Calculated results with some random noise added

When the Cl-Ga pair (Cl(C)–Ga(Si)) in 4H-SiC (P6_3mc) is calculated with approximate HSE06 hybrid DFT, the E_b (isolated defects minus complex) for Cl(C)^+3 + Ga(Si)^-1 → (Cl(C)–Ga(Si))^+2 is 2.32 eV. We ran approximate HSE06 hybrid DFT on the Be-C pair (Be(B)–C(N)) in cubic BN (F-43m) and found that its E_b (isolated defects minus complex) for Be(B)^-1 + C(N)^+1 → (Be(B)–C(N))^0 is 1.34 eV. When the As-vacancy pair (As(Te)–Va(Te)) in zinc-blende CdTe is calculated with approximate HSE06 hybrid DFT (remark: the host may rearrange around As_Te–v_Te(-1)), the E_b (isolated defects minus complex) for As(Te)^-1 + Va(Te)^0 → (As(Te)–Va(Te))^-1 is -0.02 eV. We ran approximate HSE06 hybrid DFT on the In-In pair (In(Ga)–In(Ga)) in zinc-blende GaAs (F-43m) and found that its E_b (isolated defects minus complex) for In(Ga)^0 + In(Ga)^0 → (In(Ga)–In(Ga))^0 is -0.01 eV. When the N-Si pair (N(O)–Si(Al)) in alpha-Al2O3 (R-3c) is calculated with approximate HSE06 hybrid DFT, the E_b (isolated defects minus complex) for N(O)^+2 + Si(Al)^+1 → (N(O)–Si(Al))^+3 is -0.6 eV. We ran approximate HSE06 hybrid DFT on the C-Hf pair (C(N)–Hf(Si)) in beta-Si3N4 (P6_3/m) and found that its E_b (isolated defects minus complex) for C(N)^0 + Hf(Si)^0 → (C(N)–Hf(Si))^0 is -0.71 eV. When As on Si's site next to N on Si's site in diamond cubic Si (Fd-3m) is calculated with approximate HSE06 hybrid DFT, the E_b (isolated defects minus complex) for E_F = E_v + E_g/2 is 1 eV. When O migration by the interstitial mechanism in ZnS (F-43m) (zinc-blende, charge 0) is calculated with approximate r2SCAN meta-GGA, the 3D migration energy barrier E_m is 1.44 eV. We ran approximate r2SCAN meta-GGA on diffusion of interstitial Mn in zircon-type HfSiO4 (neutral, unpaired electrons: 3) and found that its ΔE_m ([0 0 1] direction) is 0.44 eV. We ran approximate HSE06 hybrid DFT on the Li-Li pair (Li(Zn)–Li(i)) in zincite (ZnO) (remark: a level of Li_Zn(0) may be missing; Li_Zn probably holds its hole too weakly here) and found that its E_b (isolated defects minus complex) for neutral pair from neutral constituents is 3.37 eV. When the Ca-H pair (Ca(Al)–H(i)) in wurtzite AlN (P6_3mc) is calculated with approximate HSE06 hybrid DFT, the trap level E_t − E_v (-2/0) is 4.17 eV. When the C-vacancy pair (C(Si)–Va(O)) in quartz (SiO2) (P3_221) is calculated with approximate HSE06 hybrid DFT (remark: some electrons of C_Si–v_O(-3) may be the host's own; C_Si–v_O(-3) may not be converged), the trap level E_t − E_v (-3/-2) is 7.91 eV. When an indium–phosphorus divacancy (Va(In)–Va(P)) in zinc-blende InP (F-43m) is calculated with approximate HSE06 hybrid DFT (remark: v_In can rearrange into a lower defect), the E_b (isolated defects minus complex) for Va(In)^-1 + Va(P)^+1 → (Va(In)–Va(P))^0 is 2.13 eV. We ran approximate HSE06 hybrid DFT on a strontium divacancy (Va(Sr)–Va(Sr)) in tetragonal TiSrO3 (remark: sensitive to the host's soft mode; the perfect host can distort, which the reference lacks; the host may rearrange around v_Sr–v_Sr(-1); v_Sr–v_Sr(-4) may not be converged) and found that its trap depth E_c − E_t (-4/-1) is 2.03 eV. When Sc on Zr's site next to a vacancy of O in monoclinic ZrO2 (P21/c) is calculated with approximate HSE06 hybrid DFT, the trap level E_t − E_v (+1/+2) is 0.46 eV. When the P-vacancy pair (P(Se)–Va(W)) in 2H-WSe2 is calculated with approximate HSE06 hybrid DFT (remark: P_Se–v_W(0) can rearrange into a lower defect; P_Se–v_W can rearrange into a lower defect), the E_b (isolated defects minus complex) for P(Se)^0 + Va(W)^0 → (P(Se)–Va(W))^0 is 1.11 eV. We ran approximate HSE06 hybrid DFT on Sr substituting for Hf in monoclinic HfO2 (remark: the host may rearrange around Sr_Hf(+1); the host may rearrange around Sr_Hf(0)) and found that its trap level E_t − E_v (0/+1) is 0 eV. When In migration by the interstitial mechanism in BAs (F-43m) (zinc-blende, charge +1) is calculated with approximate r2SCAN meta-GGA (remark: In r2SCAN another form that isn't compact lies up to 0.4 eV below the one that the barrier counts from), the E_m (along [1 0 0] and possibly other directions) is 2.88 eV. We ran approximate HSE06 hybrid DFT on the Al-vacancy pair (Al(Ga)–Va(Ga)) in monoclinic ZnGaInO4 (P2/m) (an ordered alloy) (remark: the host may rearrange around Al_Ga–v_Ga(0); Al_Ga–v_Ga can rearrange into a lower defect; the host may rearrange around v_Ga(0); v_Ga can rearrange into a lower defect) and found that its E_b (isolated defects minus complex) for p-type limit, E_F = E_v is 0.22 eV. We ran approximate HSE06 hybrid DFT on Cl on S's site next to Se on S's site in 2H-MoS2 (P63/mmc) (remark: Cl_S–Se_S(0) has its parts in two layers) and found that its E_b (isolated defects minus complex) for neutral pair from neutral constituents is 0.37 eV. We ran approximate HSE06 hybrid DFT on the Ge-N pair (Ge(C)–N(C)) in cubic C (Fd-3m) and found that its E_b (isolated defects minus complex) for Ge(C)^0 + N(C)^0 → (Ge(C)–N(C))^0 is 0.99 eV. When the F-vacancy pair (F(O)–Va(O)) in cubic MgO (Fm-3m) is calculated with approximate HSE06 hybrid DFT, the trap level E_t − E_v (+2/+3) is 2.06 eV. We ran approximate HSE06 hybrid DFT on Sn on Ge's site next to interstitial H in zinc-blende SiGe (F-43m) (an ordered alloy) (remark: Sn_Ge(0) can rearrange into a lower defect) and found that its E_b (isolated defects minus complex) for n-type limit, E_F = E_c is 0.33 eV. We ran approximate HSE06 hybrid DFT on the C-Mg pair (C(O)–Mg(Hf)) in monoclinic ordered Hf0.5Zr0.5O2 (Pc) (an ordered alloy) and found that its trap level E_t − E_v (-1/+2) is 3.43 eV. When the Li-Sn pair (Li(Ga)–Sn(Ga)) in β-Ga2O3 (C2/m) is calculated with approximate HSE06 hybrid DFT, the E_b (isolated defects minus complex) for neutral pair from neutral constituents is 3.27 eV. We ran approximate HSE06 hybrid DFT on the Ge-Sn pair (Ge(Ga)–Sn(Ga)) in wurtzite GaN and found that its E_b (isolated defects minus complex) for neutral pair from neutral constituents is -0.17 eV. We ran approximate HSE06 hybrid DFT on the C-Re pair (C(S)–Re(W)) in 2H-WS2 (P6_3/mmc) (remark: the donor level of Re_W is probably too deep) and found that its E_b (isolated defects minus complex) for n-type limit, E_F = E_c is 0.88 eV. We ran approximate r2SCAN meta-GGA on diffusion of interstitial Br in rutile SnO2 (-1 charge state) (remark: In r2SCAN a form with the displaced host atom further from the guest, or the host further rearranged, lies up to 0.5 eV below the lowest compact form) and found that its ΔE_m ([0 0 1] direction) is 0.55 eV. When the Y-F pair (Y(Ca)–F(i)) in alpha-CaF2 is calculated with approximate HSE06 hybrid DFT (remark: the host may rearrange around Y_Ca–F_i(-2); the host may rearrange around Y_Ca(-1)), the E_b (isolated defects minus complex) for n-type limit, E_F = E_c is -0.12 eV. When N on O's site next to Sr on La's site in rhombohedral LaAlO3 (R-3c) is calculated with approximate HSE06 hybrid DFT, the E_b (isolated defects minus complex) for n-type limit, E_F = E_c is -0.35 eV. We ran approximate HSE06 hybrid DFT on the O-vacancy pair (O(N)–Va(N)) in orthorhombic Si2N2O (Cmc2_1) and found that its trap level E_t − E_v (-1/0) is 5.01 eV. When Si substituting for La in A-La2O3 is calculated with approximate HSE06 hybrid DFT, the trap level E_t − E_v (-1/+1) is 4.68 eV.